ML estimates for possibly hypothetical materials.

Crystal & Symmetry & Functional & Colour parameter L* \\
\hline
tetragonal Zr3Mn5Nb3Co2Ge7 & P42/nnm, #134 & ML-r2SCAN meta-GGA & 76.6 \\
hexagonal ordered SrIn1.5Al0.5 & P6/mmm, #191 & ML-r2SCAN meta-GGA & 79.9 \\